Estimates, from a fitted model

For each compound: ML-estimated Debye θ [K]; ML-estimated Young's modulus [GPa]; ML-estimated shear modulus μ [gigapascals]; ML-estimated enthalpy of formation from the elements [eV per atom]
Ba₀.₈₉Ir₄P₁₁.₉₄Sb₀.₀₆ | 393 230 92 -0.75
SiPd₂Te₂ | 184 58 20.8 -0.44
Sr₃Si₃Ag₆WS₁₄ | 223 48.9 18.8 -0.95
NbPd2 | 352 231 83 -0.37
cobalt mercury telluride (Co₀.₂₅Hg₀.₇₅Te) | 141 42.3 15.8 -0.20
BiBaTeI₃ | 127 25.9 10.2 -1.11
Ba₂MnZn₂As₁.₉₉P₀.₀₁O₂ | 243 96 39.0 -1.53
SmGePd | 268 124 47.2 -1.00
BaIr2Ge2 | 244 122 49.0 -0.65
niobium subcarbide | 494 287 111 -0.60
Fe₄Tb₂Sr₂S₄O₅ | 333 112 43.3 -2.18
BGe₃Li₂ | 362 84 36.0 -0.18
scandium germanide (ScGe₁₃) | 337 108 43.8 -0.09
nickel palladium telluride (Ni₀.₉₆Pd₀.₀₄Te₂) | 219 69 25.9 -0.22
Co₂LaB₂C | 492 197 75 -0.44
osmium carbide (Os₂C) | 474 504 210 0.11
Pd₈Ni₃₃Co₁₇Cr₁₇Al₈Mn₁₇ | 417 203 78 -0.20
ZnIn intermetallic | 166 29.7 11.2 -0.04
Ni₂Mn₀.₆₃In₁.₃₇ intermetallic | 277 120 45.5 -0.24
Ba₂In₈Pt intermetallic | 197 66 25.2 -0.49
AgFeP | 328 142 54 -0.18
OsSb3Tb | 242 124 49.5 -0.51
CeGeAg₂ | 202 80 29.1 -0.45
calcium potassium aluminum arsenide (CaK₇Al₄As₇) | 227 34.2 13.6 -0.74
Co₃Gd₅As₃O₆ | 316 133 54 -2.38
Fe₂.₆₆Rh₅B₁.₉Si₀.₁ | 371 223 84 -0.33
Ni0.765Mn0.085V2S4 | 377 110 43.8 -0.97
tantalum molybdenum boride (Ta₀.₀₄Mo₀.₉₆B₂) | 760 464 190 -0.42
Mg2CrFe5B2 | 498 208 82 -0.16
Al₁.₆₇Co₀.₃₃ intermetallic | 516 160 63 -0.29
hexagonal YGa₁.₆₈Al₀.₃₂ intermetallic (P6/mmm) | 346 137 57 -0.70
Bi₂Cu₂YTe₂O₄ | 218 78 30.9 -1.42